Surrogate-model predictions

Calculations on HfZrO4(102) [P21] [ferroelectric hafnia (210)] deposited on Zr3GeO8(101) [I-42m] with ML-predicted r2SCAN+rVV10 yield a work of separation of 3.03 J/m².